# Learned estimates of DFT results

monoclinic La4SbSe2Si (P2/m) / ML-r²SCAN+rVV10 / maximum plasma energy ħω_p 3.30 eV
orthorhombic Bi3FrSnTi15Zn (Imm2) / ML-r²SCAN+rVV10 / maximum plasma energy ħω_p 1.88 eV
monoclinic Au4CCu (C2/m) / ML-DFT (r2SCAN) / maximum plasma energy ħω_p 6.17 eV
monoclinic Ba3GaZn3 (C2/m) / ML-DFT (r2SCAN) / maximum plasma energy ħω_p 2.78 eV
hexagonal BiGdNi (P6_3/mmc) / ML-DFT (r2SCAN) / maximum plasma energy ħω_p 2.90 eV
SmAuAl (Pnma) / ML-DFT (r2SCAN) / maximum plasma energy ħω_p 4.06 eV
Ru2Ni3Ag (P4/mmm) / ML-DFT (r2SCAN) / maximum plasma energy ħω_p 5.82 eV
tetragonal Co3La2RhSn4 (P-4m2) / ML-DFT (r2SCAN) / maximum plasma energy ħω_p 2.39 eV
orthorhombic C4LuSc2Tc (Immm) / ML-DFT (r2SCAN) / maximum plasma energy ħω_p 3.49 eV
orthorhombic Bi32Sb8Sn5Y35 (Immm) / ML-r²SCAN+rVV10 / maximum plasma energy ħω_p 2.32 eV
monoclinic PPt2Si (P2_1/m) / ML-DFT (r2SCAN) / maximum plasma energy ħω_p 4.57 eV
Y2FeCo5SnPd (Fmmm) / ML-DFT (r2SCAN) / maximum plasma energy ħω_p 3.21 eV
orthorhombic Bi6Ge2Mg8Sn (Amm2) / ML-r²SCAN+rVV10 / maximum plasma energy ħω_p 6.42 eV
Ti3InBi (Cmcm) / ML-DFT (r2SCAN) / maximum plasma energy ħω_p 2.53 eV
hexagonal MgMn6Sn6 (P6/mmm) / ML-DFT (r2SCAN) / maximum plasma energy ħω_p 3.63 eV
monoclinic Au8HfPt2 (C2/m) / ML-DFT (r2SCAN) / maximum plasma energy ħω_p 4.83 eV
rhombohedral AuIr8La3 (R3m) / ML-DFT (r2SCAN) / maximum plasma energy ħω_p 2.95 eV
C3Fe2 (C2/m) / ML-DFT (r2SCAN) / maximum plasma energy ħω_p 1.85 eV
orthorhombic Ag2Ir2Mg7PdZn (Imm2) / ML-DFT (r2SCAN) / maximum plasma energy ħω_p 5.16 eV
monoclinic As4Pt4S2Zr (Pm) / ML-DFT (r2SCAN) / maximum plasma energy ħω_p 3.27 eV
tetragonal BaIn2Pd2 (P4/nmm) / ML-DFT (r2SCAN) / maximum plasma energy ħω_p 4.79 eV
Mo2Rb3RuN6 (C2/m) / ML-DFT (r2SCAN) / maximum plasma energy ħω_p 1.53 eV
Sc6PtZn5 (Cmmm) / ML-DFT (r2SCAN) / maximum plasma energy ħω_p 3.86 eV
tetragonal MgRh5Zn4 (P4/mmm) / ML-DFT (r2SCAN) / maximum plasma energy ħω_p 7.03 eV
hexagonal Au4LaPd (P-6m2) / ML-DFT (r2SCAN) / maximum plasma energy ħω_p 5.59 eV
rhombohedral Al3Mn3Si2 (R3m) / ML-DFT (r2SCAN) / maximum plasma energy ħω_p 2.23 eV
orthorhombic GeNb3P2 (Immm) / ML-DFT (r2SCAN) / maximum plasma energy ħω_p 4.95 eV
EuFeF2 (R-3m) / ML-DFT (r2SCAN) / maximum plasma energy ħω_p 1.31 eV
CuAg2IrRh3 (Cmmm) / ML-DFT (r2SCAN) / maximum plasma energy ħω_p 5.51 eV
tetragonal Al4Cu2HfPd (P4/mmm) / ML-DFT (r2SCAN) / maximum plasma energy ħω_p 5.65 eV
orthorhombic BeLaN (Cmcm) / ML-DFT (r2SCAN) / maximum plasma energy ħω_p 3.97 eV
tetragonal Ni4NpP2 (P4_2/mnm) / ML-DFT (r2SCAN) / maximum plasma energy ħω_p 2.62 eV